Machine-learning estimates, not calculations

According to estimated r²SCAN+rVV10, the V₃Ge(110)/In(101) interface has a work of separation (WoS) of 2.88 J/m2.
At the estimated r²SCAN+rVV10 level, Pm-3m RbCaF3(110) on P21/m PbTi3O7(100) shows a work of separation (WoS) of 0.62 J/m2.
At the estimated r²SCAN+rVV10 level, the hexagonal BN(0001)/RbTmO₂(0001) interface shows a work of separation (WoS) of 0.21 J/m2.
According to estimated r²SCAN+rVV10, the ScNi₂(111)/Pm(0001) interface has a work of separation (WoS) of 3.24 J/m2.